Output of a DFT surrogate:

Calculations on Ge2 N6 Na4 Sr3 [C2/m] (at 300 K) with ML-r2SCAN yield a lattice thermal conductivity without isotope scattering of 2.0 W/(m·K).

Calculations on Cu2 Ge1 O2 Se2 Zn1 [Pmn21] with ML-r2SCAN yield a r2SCAN-BTE orientationally averaged lattice thermal conductivity at 300 K in the isotopically pure limit of 4 W/(m·K).

With ML-r2SCAN, we obtain for Cs2 Pb1 Te2 [Ibam] a r2SCAN-BTE orientationally averaged lattice thermal conductivity at 300 K in the isotopically pure limit of 0.3 W/(m·K).

Calculations on As1 Ba2 Br1 [R-3m] (temperature: 300) with ML-r²SCAN+rVV10 yield a r2SCAN-BTE orientationally averaged lattice thermal conductivity at 300 K in the isotopically pure limit of 2.0 W/(m·K).

Calculations on K4Na2AsP [P-6m2] (temperature: 300) with ML-r²SCAN+rVV10 yield a r2SCAN-BTE orientationally averaged lattice thermal conductivity at 300 K in the isotopically pure limit of 0.9 W/(m·K).

Calculations on K3NaZr2O6 [C2/m] with ML-r2SCAN yield a r2SCAN-BTE orientationally averaged lattice thermal conductivity at 300 K in the isotopically pure limit of 4 W/(m·K).

With ML-r2SCAN, we obtain for O9 Sr3 Y4 [Cc] a r2SCAN-BTE orientationally averaged lattice thermal conductivity at 300 K in the isotopically pure limit of 2.6 W/(m·K).

Calculations on CdAl2S4 [Pnma] with ML-r²SCAN+rVV10 yield a r2SCAN-BTE orientationally averaged lattice thermal conductivity at 300 K in the isotopically pure limit of 5 W/(m·K).

With ML-r²SCAN+rVV10, we obtain for Ge1 Se2 Sr1 [Pmc21] a r2SCAN-BTE orientationally averaged lattice thermal conductivity at 300 K in the isotopically pure limit of 2.2 W/(m·K).

Calculations on C11H16O8 [P21] (temperature: 300) with ML-r2SCAN yield a r2SCAN-BTE orientationally averaged lattice thermal conductivity at 300 K in the isotopically pure limit of 1.1 W/(m·K).

With ML-r2SCAN, we obtain for NaMoO2 [P63/mmc] (at 300 K) a lattice thermal conductivity without isotope scattering of 17 W/(m·K).

With ML-r2SCAN, we obtain for Cu1 Mn2 O5 Sr1 [P21/m] a r2SCAN-BTE orientationally averaged lattice thermal conductivity at 300 K in the isotopically pure limit of 6 W/(m·K).

With ML-r2SCAN, we obtain for Ba2TiS4 [Pnma] (temperature: 300) a r2SCAN-BTE orientationally averaged lattice thermal conductivity at 300 K in the isotopically pure limit of 0.5 W/(m·K).

With ML-r²SCAN+U, we obtain for Co2 F6 Pd1 [P42/mnm] (at 300 K) a lattice thermal conductivity without isotope scattering of 8 W/(m·K).

Calculations on Sc1 Se3 Y1 [Cmcm] with ML-r2SCAN yield a r2SCAN-BTE orientationally averaged lattice thermal conductivity at 300 K in the isotopically pure limit of 2.1 W/(m·K).

With ML-r²SCAN+rVV10, we obtain for CaCd3Se4 [P-43m] (temperature: 300) a r2SCAN-BTE orientationally averaged lattice thermal conductivity at 300 K in the isotopically pure limit of 2.3 W/(m·K).

With ML-r²SCAN+U, we obtain for Ca7 Mn4 Ni1 O24 W4 [Fm-3m] (at 300 K) a lattice thermal conductivity without isotope scattering of 2.4 W/(m·K).

Calculations on HgCdP4 [Pc] (at 300 K) with ML-r²SCAN+rVV10 yield a lattice thermal conductivity without isotope scattering of 1.9 W/(m·K).

Calculations on Ag2Ca3F8 [C2/m] (at 300 K) with ML-r²SCAN+U yield a lattice thermal conductivity without isotope scattering of 1.3 W/(m·K).

Calculations on kieserite-type CoSO4·H2O (at 300 K) with ML-r²SCAN+U yield a lattice thermal conductivity without isotope scattering of 2.5 W/(m·K).

With ML-r²SCAN+rVV10, we obtain for Ba3 P8 Ra3 Sn2 [P-4m2] a r2SCAN-BTE orientationally averaged lattice thermal conductivity at 300 K in the isotopically pure limit of 1.1 W/(m·K).

With ML-r²SCAN+rVV10, we obtain for Ga1 In1 Se1 Te1 [R3m] (at 300 K) a lattice thermal conductivity without isotope scattering of 8 W/(m·K).

With ML-r2SCAN, we obtain for Li4CaMn2Si3S11 [P21/c] (at 300 K) a lattice thermal conductivity without isotope scattering of 1.4 W/(m·K).

With ML-r2SCAN, we obtain for Hf3N4 [P63/mmc] (at 300 K) a lattice thermal conductivity without isotope scattering of 8 W/(m·K).

Calculations on CaZn2O3 [Cmc21] (temperature: 300) with ML-r2SCAN yield a r2SCAN-BTE orientationally averaged lattice thermal conductivity at 300 K in the isotopically pure limit of 9 W/(m·K).

Calculations on Cl2 Cs1 In1 [C2/m] with ML-r²SCAN+rVV10 yield a r2SCAN-BTE orientationally averaged lattice thermal conductivity at 300 K in the isotopically pure limit of 0.5 W/(m·K).

With ML-r2SCAN, we obtain for Ga1 O3 Sr2 [Cmce] (at 300 K) a lattice thermal conductivity without isotope scattering of 3.0 W/(m·K).

With ML-r2SCAN, we obtain for MgBeGe2P4 [I-4] (at 300 K) a lattice thermal conductivity without isotope scattering of 31 W/(m·K).

With ML-r²SCAN+rVV10, we obtain for Ca1 Mg1 P2 Sr1 [Cmc21] (at 300 K) a lattice thermal conductivity without isotope scattering of 3 W/(m·K).

With ML-r2SCAN, we obtain for Hf1 Li1 Na1 Te3 [Cmce] a r2SCAN-BTE orientationally averaged lattice thermal conductivity at 300 K in the isotopically pure limit of 1.0 W/(m·K).

Calculations on RbBaTaS4 [Pnma] (at 300 K) with ML-r²SCAN+rVV10 yield a lattice thermal conductivity without isotope scattering of 0.5 W/(m·K).

With ML-r²SCAN+rVV10, we obtain for In1 Ir1 Se3 [R3m] (temperature: 300) a r2SCAN-BTE orientationally averaged lattice thermal conductivity at 300 K in the isotopically pure limit of 10 W/(m·K).